Calculated results with some random noise added

When a titanium-on-zirconium substitution adjacent to an yttrium-on-zirconium substitution in monoclinic O2Zr is calculated with approximate hybrid DFT (HSE06), the E(-/0) - E_VBM is 0.81 eV.
When a zinc antisite on the gallium site adjacent to a missing gallium atom in GaInO4Zn (space group P2/m) (ordered mixed crystal) is calculated with approximate hybrid DFT (HSE06) (remark: Zn_Ga–v_Ga(-4) may not be converged; v_Ga can rearrange into a lower defect), the binding energy of the complex for Zn_Ga′ + v_Ga′′′ -> (Zn_Ga–v_Ga)′′′′ (> 0 is attractive) is -1.32 eV.
We ran approximate hybrid DFT (HSE06) on a vanadium-on-silicon substitution adjacent to a hydrogen interstitial in 4H-CSi and found that its E(-/0) - E_VBM is 2.27 eV.
We ran approximate hybrid DFT (HSE06) on a gallium-on-aluminum substitution adjacent to a gallium-on-aluminum substitution in AlN and found that its binding energy of the complex for EF at midgap (> 0 is attractive) is 0.06 eV.
We ran approximate hybrid DFT (HSE06) on a magnesium-on-gallium substitution adjacent to a hydrogen interstitial in beta-Ga2O3 and found that its binding energy of the complex for Mg_Ga′ + H_i• -> (Mg_Ga–H_i)× (> 0 is attractive) is 0.68 eV.
We ran approximate hybrid DFT (HSE06) on P on In's site in zinc-blende InP (space group F-43m) and found that its E_CBM - E(+/2+) is 0.47 eV.
When an antimony substitutional adjacent to a tin substitutional in Si is calculated with approximate hybrid DFT (HSE06), the binding energy of the complex for neutral defects (> 0 is attractive) is 0.03 eV.
We ran approximate hybrid DFT (HSE06) on F on O's site next to La on Zr's site in ZrSiO4 (space group I41/amd) and found that its binding energy of the complex for F_O• + La_Zr× -> (F_O–La_Zr)• (> 0 is attractive) is 0.28 eV.